Output of a DFT surrogate for known or invented materials (not calculations):

We ran an ML model of a dielectric-dependent hybrid + spin-orbit coupling on the SrZr0.5Ti0.5O3/La0.5Y0.5ScO3 interface on PbHf0.75Ti0.25O3(001) (remark: this method failed a lab check) and found that its conduction band discontinuity ΔE_c (positive if higher in La0.5Y0.5ScO3) is 1.76 eV. We ran an ML model of a dielectric-dependent hybrid + spin-orbit coupling on the β-Al0.25In0.5Ga1.25O3/β-Al0.75In0.25GaO3 interface on β-AlGaO3(001) (remark: this method failed a lab check) and found that its conduction band discontinuity ΔE_c (positive if higher in β-Al0.75In0.25GaO3) is 0.73 eV. We ran an ML model of a dielectric-dependent hybrid + spin-orbit coupling on the BaZr0.5Ti0.5O3/PbSnO3 interface on NdScO3(001) (remark: this method failed a lab check) and found that its conduction band discontinuity ΔE_c (positive if higher in PbSnO3) is -0.48 eV. When the SrZr0.75Hf0.25O3/SrSnO3 interface on Sr0.5Pb0.5TiO3(001) is calculated with an ML model of a dielectric-dependent hybrid + spin-orbit coupling (remark: this method failed a lab check), the conduction band discontinuity ΔE_c (positive if higher in SrSnO3) is -1.70 eV. When the Ba0.5Ca0.5SnO3/SrZr0.25Ti0.75O3 interface on BaSnO3(001) is calculated with an ML model of a dielectric-dependent hybrid + spin-orbit coupling (remark: this method failed a lab check), the conduction band discontinuity ΔE_c (positive if higher in SrZr0.25Ti0.75O3) is 0.57 eV. When the β-Ga2O3/β-(Al0.75In0.25)2O3 interface on β-Al0.25Ga1.75O3(−201) is calculated with an ML model of a dielectric-dependent hybrid + spin-orbit coupling (remark: this method failed a lab check), the conduction band discontinuity ΔE_c (positive if higher in β-Al1.5In0.5O3) is 0.98 eV. When β-In0.25Ga1.75O3/β-Al1.25In0.5Ga0.25O3 on β-Al1.25In0.25Ga0.5O3(010) is calculated with an ML model of a dielectric-dependent hybrid + spin-orbit coupling (remark: this method failed a lab check), the conduction band discontinuity ΔE_c (positive if higher in β-Al1.25In0.5Ga0.25O3) is 0.64 eV. When YLuO3/Sr0.5Pb0.5SnO3 on KNbO3(001) is calculated with an ML model of a dielectric-dependent hybrid + spin-orbit coupling (remark: this method failed a lab check), the conduction band discontinuity ΔE_c (positive if higher in Sr0.5Pb0.5SnO3) is -3.01 eV. When LaAl0.75Y0.25O3/PbZrO3 on NaSbO3(001) is calculated with an ML model of a dielectric-dependent hybrid + spin-orbit coupling (remark: this method failed a lab check), the conduction band discontinuity ΔE_c (positive if higher in PbZrO3) is -2.15 eV. When β-Al0.75Ga1.25O3/β-Al1.25Ga0.75O3 on β-Ga2O3(001) is calculated with an ML model of a dielectric-dependent hybrid + spin-orbit coupling (remark: this method failed a lab check), the conduction band discontinuity ΔE_c (positive if higher in β-Al1.25Ga0.75O3) is 0.46 eV. We ran an ML model of a dielectric-dependent hybrid + spin-orbit coupling on the NaTa0.25Sb0.75O3/Y0.5Bi0.5Sc0.25In0.75O3 interface on PrScO3(001) (remark: this method failed a lab check) and found that its conduction band discontinuity ΔE_c (positive if higher in Y0.5Bi0.5Sc0.25In0.75O3) is 2.00 eV. We ran an ML model of a dielectric-dependent hybrid + spin-orbit coupling on NaTa0.25Sb0.75O3/SrSnO3 on LSAT(001) (remark: this method failed a lab check) and found that its conduction band discontinuity ΔE_c (positive if higher in SrSnO3) is 0.31 eV. When the β-(Al0.625Ga0.375)2O3/β-Al0.5In0.25Ga1.25O3 interface on β-Al0.75Ga1.25O3(−201) is calculated with an ML model of a dielectric-dependent hybrid + spin-orbit coupling (remark: this method failed a lab check), the conduction band discontinuity ΔE_c (positive if higher in β-Al0.5In0.25Ga1.25O3) is -0.84 eV. When the β-Al1.25In0.25Ga0.5O3/β-(Al0.375Ga0.625)2O3 interface on β-Al0.75In0.5Ga0.75O3(010) is calculated with an ML model of a dielectric-dependent hybrid + spin-orbit coupling (remark: this method failed a lab check), the conduction band discontinuity ΔE_c (positive if higher in β-Al0.75Ga1.25O3) is 0.00 eV. When the BaHf0.5Ti0.5O3/BaZr0.5Ti0.5O3 interface on KTaO3(001) is calculated with an ML model of a dielectric-dependent hybrid + spin-orbit coupling (remark: this method failed a lab check), the conduction band discontinuity ΔE_c (positive if higher in BaZr0.5Ti0.5O3) is -0.13 eV. When NaSbO3/K0.5Na0.5Nb0.5Sb0.5O3 on K0.5Na0.5NbO3(001) is calculated with an ML model of a dielectric-dependent hybrid + spin-orbit coupling (remark: this method failed a lab check), the conduction band discontinuity ΔE_c (positive if higher in K0.5Na0.5Nb0.5Sb0.5O3) is 1.90 eV.